Properties predicted by machine learning for possibly hypothetical materials:

When Li₂Rb₂BeSb₂ [R3̄m, #166] is calculated with ML-r2SCAN+rVV10, the hole effective mass is 0.81 m_e. When a neutral missing nitrogen atom (v_{N}) in Hf₂SnN [P6₃/mmc, #194] (N-rich regime) is calculated with ML-r²SCAN, the defect formation energy is 3.70 eV. We ran ML-r²SCAN on Ca₂AlLa₃ [P6₃/mmc, #194] and found that its G is 17.1 GPa. We ran ML-r²SCAN on Sr6Zn2CdS9 [P-6m2] and found that its G is 29.6 GPa.